Approximate values from a learned model for real and hypothetical materials:

amorphous Hf44Mg45Si11 oxide | ML-r2SCAN+rVV10 (remark: a learned potential made the glass) | mean bond length: 2.033 Å
ScHf2Ni4Rh4 in Immm | ML-r²SCAN | interband ε2 (0.5 eV): 74
Mo4Ta4Mn4MgO24 in P1 | ML-r2SCAN+U | hole density of states mass: 5.8 m_e
Sn(100)/TaB(111) stack | ML-r2SCAN+rVV10 (remark: this method failed a lab check) | work of adhesion (at most twice the metal's surface energy): 1.18 J/m²
Y4SeS5 in Ccce | ML-r2SCAN+rVV10 shifted to the HSE06 gap | estimated onset above band gap: 0.988 eV
ZnPdNbTi in P4mm | ML-r²SCAN | reflectance (550 nm): 56.7 %
LuCsSe2 in R-3m | ML-r2SCAN + SOC | conduction spin splitting: 0.0 meV
Li3NaGeO4 in C2 | ML-r²SCAN | r2SCAN gap without the coupling: 4.59 eV
Ge2Se3 in P-31m | ML-r²SCAN | formation energy with spin-orbit coupling: -0.23 eV/atom
In3ScYNd3O13 in Cmc2_1, T = 300 K | ML-r²SCAN | frequency below which heat is carried (50%): 47.1 cm-1
Sc4N2S3 in C2/m | ML-r²SCAN | vibrational free energy (50 K): 56.0 meV/atom
AgIr2Zr in P4/mmm | ML-r²SCAN | longitudinal sound speed: 4.84 km/s